Learned estimates of DFT results for real and hypothetical materials (not first-principles results)

V$_6$Sc$_4$C$_9$ (C2/m), (100) surface plane / ML-r²SCAN / work function 3.94 eV
P63/m AcBr3(11-20) on Fd-3m Si(100), fit 2 / ML-r²SCAN+rVV10 with HSE06 band edges / VBO (AcBr$_3$ relative to Si) -2.81 eV